formula, space group, method, remark, result
BaBiBS4, P1, ML-r2SCAN+rVV10, -, E_f -1.10 eV atom⁻¹
Fm-3m Ac (110) on top of Amm2 BaTiO3 (100), -, ML-r2SCAN+rVV10 with HSE06 band edges, this method failed a lab check, electron injection barrier 0.18 eV